Rough figures, taken from calculations and perturbed at random.

Note on monolayer WSe2 on Nb(100) (remark: this method failed a lab check: a barrier's change between two contacts, against spectra): n-type Schottky barrier height with approximate r2SCAN+rVV10 with HSE06 band edges is about 0.46 eV.
If approximate r2SCAN+rVV10 with HSE06 band edges is used for Ni₃Sn₄(201̄) [C2/m] on top of CaSO₄(100) [Cmcm] (remark: this method failed a lab check: a barrier's change between two metals on one substrate), the resulting p-type Schottky barrier height is about 4.76 eV.
The entry for vacancy-mediated Cr diffusion on the Nb sublattice in niobium records the approximate r²SCAN vacancy–solute binding energy (positive values indicate attraction) as about 0.16 eV.
Applied to the Si/Si₀.₇₅Ge₀.₂₅(001) heterostructure with In replacing an interfacial Ge or Si atom (incorporated dose: 1.66x10^14 at/cm2) (remark: the alloy is an ordered stand-in), approximate HSE gives the dopant energy in bulk Si relative to bulk Si₀.₇₅Ge₀.₂₅ as 0.26 eV.
In the approximate PBE0 description of the W–Sc complex (W_Hf–Sc_Hf) in monoclinic hafnium oxide (P2₁/c), the association energy for Sc_Hf (q = -1) + W_Hf (q = +1) -> (Sc_Hf-W_Hf) (q = 0) (positive = bound) is 0.16 eV.
Next is the P–O complex (P_Si–O_N) in beta-silicon nitride (P6₃/m), where approximate HSE puts the metastable (0/1-) CTL below the CBM at about 0.98 eV.
For the E_rel of the interface interstitial vs. the main interface site of Cl as an interstitial at the interface of GaAs on Ge(110) (1.46×10¹⁴ per cm²), approximate r²SCAN yields about -0.01 eV.
The approximate r2SCAN+rVV10 with HSE06 band edges value of the valence-band edge of HfSe₂ above that of Mo₀.₅W₀.₅Se₂ for the Mo₀.₅W₀.₅Se₂/HfSe₂ vdW heterojunction (remark: this method failed a lab check: barrier for holes) is about -0.34 eV.
We report the approximate dielectric-dependent hybrid + spin-orbit coupling conduction-band edge of KNbO₃ above that of YAl₀.₂₅In₀.₇₅O₃ for the YAl₀.₂₅In₀.₇₅O₃–KNbO₃ heterointerface on SrTiO₃(001) (remark: this method failed a lab check: barrier for electrons) as about -2.60 eV.
The approximate r2SCAN+rVV10 with HSE06 band edges functional places the valence-band edge of In₂Se₃-oct above that of ZrNCl for ZrNCl on In2Se3-oct (remark: this method failed a lab check: barrier for holes) at about 0.82 eV.
Turning to an AlNbO₄(110) [C2/m]/LuNiSb(110) [F4̄3m] heterostructure, the approximate r2SCAN+rVV10 with HSE06 band edges valence-band edge of AlNbO₄ above that of LuNiSb amounts to about -3.9 eV.
For the dopant energy in bulk AlN relative to bulk GaN of cadmium substituted for aluminum or gallium at the interface between AlN and the GaN(0001) substrate (incorporated dose: 2.85x10^14 at/cm2), approximate HSE yields 0.0 eV.
The approximate r2SCAN+rVV10 with HSE06 band edges value of the conduction-band edge of InSe above that of MoO₃ for InSe on MoO3 (remark: unreliable, as it has next to no gap) is about 1.61 eV.
Our approximate HSE estimate of the association energy for neutral defects (positive = bound) for the vacancy–F complex (Va_O–F_O) in alpha-alumina (R3̄c) is about 1.46 eV.
In the approximate HSE description of the F–Al complex (F_O–Al_Hf) in ferroelectric orthorhombic hafnium oxide, the association energy for neutral defects (positive = bound) is 5.8 eV.
Evaluating the highest saddle-point energy for solute jumps for vacancy-mediated Ga diffusion on the Si sublattice in silicon (charge state 0, unpaired electrons: 1) with approximate HSE gives 0.0 eV.
Next is the vacancy–Mg complex (Va_B–Mg_B) in hexagonal boron nitride (remark: Mg_B–v_B(+1) can rearrange into a lower defect; Mg_B–v_B(0) can rearrange into a lower defect; Mg_B–v_B(0) has rearranged away from the named sites; Mg_B–v_B can rearrange into a lower defect), where approximate HSE puts the (1+/0) CTL below the CBM at 4.5 eV.
Approximate r²SCAN | Cd in place of Al or Ga at the interface of AlAs on GaAs(001) (1.56×10¹⁴ per cm²) | E(Al site, 1st atomic layer of AlAs) − E(main interface site) | 0.0 eV
